Machine-learning estimates, not calculations

We ran ML-predicted HSE06 on a vacancy on the Hf sublattice complexed with a Mn interstitial defect in monoclinic HfO2 (P2_1/c) (remark: shallow levels aren't counted) and found that its (−3/−4) defect level below the bottom of the conduction band is 0.57 eV.
We ran ML-estimated HSE06 on La on Al's site next to Te on O's site in alpha-Al2O3 (R-3c) and found that its association energy for La_Al (q = 0) + Te_O (q = +1) ⇌ (La_Al–Te_O) (q = +1) (energy cost of separating the pair) is 0.98 eV.